Machine-learning estimates, not calculations

## ZnSnP₂ (110) on top of PbZrO₃ (100)
surrogate r²SCAN+rVV10 results
work of separation: 0.79 J/m²

## Fd-3m LuIr2(111) on Fm-3m CdF2(111)
surrogate r²SCAN+rVV10 results
remark: this method failed a lab check: work of separation
work of separation: 1.9 J/m²

## Mg (0001) on a Sr-terminated cubic perovskite-type SrMoO₃ (001) substrate
surrogate r²SCAN+rVV10 results
remark: this method has passed no lab check, and failed one on pairs that react
work of separation: 0.87 J/m²

## cubic TaN (100) on top of KO (110)
surrogate r²SCAN+rVV10 results
remark: this method failed a lab check: work of separation
work of separation: 1.66 J/m²

## R-3m Ti8C5(01-12) on P63cm YInO3(10-10)
surrogate r²SCAN+rVV10 results
remark: this method failed a lab check: work of separation
work of separation: 2.73 J/m²

## HfGe₂ (010) on top of Bi₂Se₃ (0001)
surrogate r²SCAN+rVV10 results
remark: this method failed a lab check: work of separation
work of separation: 0.99 J/m²

## NbPd₃ (112) on top of K₂SO₄ (100)
surrogate r²SCAN+rVV10 results
remark: this method failed a lab check: work of separation
work of separation: 0.37 J/m²

## cubic TaN (100) on top of MnGa (001)
surrogate r²SCAN+rVV10 results
work of separation: 2.96 J/m²

## Ir (111) on an orthorhombic perovskite-type CaZrO₃ (001) substrate
surrogate r²SCAN+rVV10 results
remark: this method failed a lab check: a work of adhesion's change between two substrates
work of separation: 1.55 J/m²

## TaNi₂ (001) on top of BeAl₂O₄ (100)
surrogate r²SCAN+rVV10 results
remark: this method failed a lab check: work of separation
work of separation: 1.83 J/m²

## Pd (111) on a WSi-terminated W5Si3-type W₅Si₃ (110) substrate
surrogate r²SCAN+rVV10 results
remark: this method has passed no lab check, and failed one on pairs that react
work of separation: 4.75 J/m²

## Rb₂TeCl₆ (110) on top of RbAu (110)
surrogate r²SCAN+rVV10 results
work of separation: 0.29 J/m²

## Au (111) on a Mo-terminated A15-type Mo₃Si (110) substrate
surrogate r²SCAN+rVV10 results
remark: this method has passed no lab check, and failed one on pairs that react
work of separation: 3.38 J/m²

## LaCd (111) on top of tetragonal YSi₂ (001)
surrogate r²SCAN+rVV10 results
work of separation: 2.06 J/m²

## Pm-3n Mo3Ge(100) on P42/mnm Bi2MgO6(100)
surrogate r²SCAN+rVV10 results
remark: this method failed a lab check: work of separation
work of separation: 5.14 J/m²

## P4/nmm ZrSiSe(001) on Fd-3m HfMo2(100)
surrogate r²SCAN+rVV10 results
work of separation: 2.5 J/m²

## Ni (001) on an anti-CdI2-type Nb₂C (0001) substrate
surrogate r²SCAN+rVV10 results
remark: this method has passed no lab check, and failed one on pairs that react
work of separation: 5.35 J/m²

## Cs₂Se₃ (110) on top of RuGa₂ (001)
surrogate r²SCAN+rVV10 results
work of separation: 0.9 J/m²

## LaZn₅ (101̄0) on top of SrTiO₃ (100)
surrogate r²SCAN+rVV10 results
remark: this method failed a lab check: work of separation
work of separation: 1.66 J/m²

## YMg (100) on top of TiW (110) [bcc (110)]
surrogate r²SCAN+rVV10 results
work of separation: 2.7 J/m²

## Cu₆Sn₅ (001) on top of NaN₃ (011̄2)
surrogate r²SCAN+rVV10 results
remark: this method failed a lab check: work of separation
work of separation: 0.53 J/m²

## Pm-3m PaIr3(110) on Fd-3m ZnAl2O4(110)
surrogate r²SCAN+rVV10 results
remark: this method failed a lab check: work of separation
work of separation: 2.2 J/m²

## Hf (101̄0) on top of SrGa₄O₇ (100)
surrogate r²SCAN+rVV10 results
remark: this method failed a lab check: work of separation
work of separation: 3.59 J/m²

## Ni (110) on top of Co₂Al₉ (001)
surrogate r²SCAN+rVV10 results
work of separation: 4.59 J/m²

## YF₃ (010) on top of MgSe₂ (110)
surrogate r²SCAN+rVV10 results
work of separation: 0.65 J/m²

## BaMoO₃ (110) on top of Hf₅Ge₃ (101̄0)
surrogate r²SCAN+rVV10 results
work of separation: 2.9 J/m²

## AgGaSe₂ (101) on top of FeGa₃ (101)
surrogate r²SCAN+rVV10 results
work of separation: 1.45 J/m²

## P4/mmm TiAl(110) on P4/nmm SnO(001)
surrogate r²SCAN+rVV10 results
remark: this method failed a lab check: work of separation
work of separation: 0.97 J/m²

## Fd-3m CoCr2O4(100) on P4/nmm NdOBr(001)
surrogate r²SCAN+rVV10 results
work of separation: 0.93 J/m²

## IrGe₄ (101̄0) on top of hexagonal NbN (101̄1)
surrogate r²SCAN+rVV10 results
work of separation: 3.29 J/m²

## Ta₃AlC₂ (0001) on top of TcP₃ (100)
surrogate r²SCAN+rVV10 results
remark: this method failed a lab check: work of separation
work of separation: 4.95 J/m²

## Cmcm Sr3Sn2O7(100) on F-43m VFeSb(100)
surrogate r²SCAN+rVV10 results
work of separation: 1.62 J/m²